Estimated by a model fitted to DFT

Calculations on K on Hf's site next to Sc on Hf's site in monoclinic HfO2 (P21/c) with ML-estimated HSE06 yield a binding energy with pair and constituents neutral of 1.31 eV.